Predictions of a model fitted to DFT for known or invented materials (not simulated directly)

With ML-r2SCAN+rVV10 with HSE06 band edges, we obtain for BaSe(100) [Fm-3m] with a Pt3Si(110) [C2/m] overlayer, coincidence cell 2 (remark: this method failed a lab check) an electron Schottky barrier of 1.01 eV.
Calculations on HgAlSbTe (R3m) with ML-r²SCAN yield an estimated band-gap energy of 0.55 eV.
Calculations on Tl2InGaI4 (#10) with ML-r2SCAN+rVV10 yield a shear modulus of 8.7 GPa.
Calculations on Cu2HgGeS4(110) [I-42m] with an YGe(001) [Cmcm] overlayer with ML-r2SCAN+rVV10 with HSE06 band edges (remark: this method failed a lab check) yield an electron Schottky barrier of 0.29 eV.
With ML-r2SCAN+rVV10 with HSE06 band edges, we obtain for In(101) on YAlO3(100) (orthorhombic perovskite structure) an electron Schottky barrier of 2.94 eV.
Calculations on SrHfO3/KTaO3 on PbHf0.75Ti0.25O3(001) with an ML model of a dielectric-dependent hybrid with spin–orbit coupling (remark: this method failed a lab check) yield a barrier height for electrons going from SrHfO3 to KTaO3 of -2.39 eV.
With ML-r2SCAN+rVV10 with HSE06 band edges, we obtain for Ho2O2Se(0001) [P-3m1] with a Rh(111) [Fm-3m] overlayer (remark: this method failed a lab check; 4f levels left out) an electron Schottky barrier of 1.93 eV.
Calculations on the junction between β-Lu2O3 and β-Al1.25In0.25Ga0.5O3, pseudomorphic on β-Al0.25In0.5Ga1.25O3(010) with an ML model of a dielectric-dependent hybrid with spin–orbit coupling (remark: this method failed a lab check) yield a barrier height for electrons going from β-Lu2O3 to β-Al1.25In0.25Ga0.5O3 of -1.07 eV.
Calculations on Rb2LiSrBr5 (#36) with ML-r2SCAN+rVV10 yield a formation enthalpy of -2.10 eV atom⁻¹.
With ML-r²SCAN, we obtain for the (40-1) surface of Al16B3 (C2/c) an electron work function of 4.15 eV.
With ML-r2SCAN+rVV10 with HSE06 band edges, we obtain for BN(0001) [P63/mmc] with a PdCoO2(0001) [R-3m] overlayer (remark: this method failed a lab check) an electron Schottky barrier of 2.32 eV.
Calculations on Mg4P2O9 (#165) with ML-r2SCAN, quasi-harmonic to first order yield an αV/3 at room temperature (r2SCAN) of 8.5 ×10⁻⁶ K⁻¹.